## N3 Sc1 Ti2 (space group Immm, no. 71), (211) facet
ML-r²SCAN results
adsorption energy of H2O by r2SCAN: -0.80 eV

## Al3Sc(111) on HfO2(100) (polar orthorhombic hafnia structure)
ML-r²SCAN+rVV10 results
remark: this method failed a lab check
work of separation: 1.43 J/m²